Sn2Ag6Ba (space group #123) / ML-r²SCAN / imaginary dielectric function ε2 (interband only) at 1.5 eV: 21.4